Estimates for ideal, clean interfaces

Calculations on Ce (001)/CoSi₂ (111) with ML-predicted r2SCAN+rVV10 (remark: this method has passed no lab check, and failed one on pairs that react) yield a work of interfacial separation per unit area of 3.7 J/m^2. With ML-predicted r2SCAN+rVV10, we obtain for Pd₃Sn (111) on Ti (0001) an interface separation energy of 4.5 J/m^2. With ML-predicted r2SCAN+rVV10, we obtain for TaB₂ (0001) on SnS (100) (remark: this method failed a lab check: work of separation) an interface separation energy of 2.2 J/m^2. Calculations on Cu (111) on NaTmS₂ (101̄4) with ML-predicted r2SCAN+rVV10 (remark: this method failed a lab check: work of separation) yield an interface separation energy of 1.2 J/m^2. With ML-predicted r2SCAN+rVV10, we obtain for BaNbO₃ (110) on Ag₂F (101̄0) an interface separation energy of 2.7 J/m^2. Calculations on P6/mmm BaAg5(10-10) on Cmcm HfGe2(001) with ML-predicted r2SCAN+rVV10 yield an interface separation energy of 1.6 J/m^2. Calculations on BiOF (001) on KPrO₂ (101̄4) with ML-predicted r2SCAN+rVV10 yield an interface separation energy of 0.9 J/m^2. With ML-predicted r2SCAN+rVV10, we obtain for Cu₃Ge (100) on Ag (110) an interface separation energy of 2 J/m^2.